Output of a DFT surrogate for known or invented materials

ML-r2SCAN meta-GGA run on trigonal Mn2Ga2Sn(0001) surface (P-3m1, trigonal) finished: work function = 4.37 eV
ML-r2SCAN meta-GGA run on monoclinic Pd5Fe(20-1) surface (C2/m, monoclinic) finished: work function = 4.78 eV
ML-r2SCAN meta-GGA run on ZrTaN2 (P63/mmc), (10-10) surface finished: work function = 3.42 eV
ML-r2SCAN meta-GGA run on orthorhombic SCoGe(011) surface (Pnma, orthorhombic) finished: work function = 4.88 eV